Surrogate-model predictions

Formula	Theory	Work of separation [J/m²]
P6₃/mmc Be(10-11) with a P6₃/mmc PtSn(10-10) overlayer	estimated r2SCAN+rVV10	1.96